ML estimates for known or invented materials (not calculations):

[ML-HSE06 with spin–orbit coupling] In0.75Ga0.25As/Cd0.5625Mg0.4375S0.9375Te0.0625 heterostructure, (110) orientation, at the in-plane lattice constant of InAs (remark: this method failed a lab check): valence band offset (In0.75Ga0.25As relative to Cd0.5625Mg0.4375S0.9375Te0.0625) = 1.2 eV